Surrogate-model predictions (not calculations)

Nb16Cu3PdPt20 (P4/mmm, No. 123) by ML-r²SCAN → plasma frequency ω_p 4.55 eV
Ba4SrAl6 (P-6m2), Al migration by the interstitial mechanism, path: the easiest by ML-r2SCAN on a learned potential's paths → migration energy ΔE_m 0.65 eV